Estimates, from a fitted model

# ML-estimated band gap energy [eV]; ML-estimated bulk modulus B [gigapascals]
Ca₃Ag₂(SnSe₄)₂ | 1.57 46.7
Rb2Hg3Se4 | 1.95 23.2
Cs₀.₅₃Rb₀.₄₇Ce₂CuSe₄ | 1.57 37.1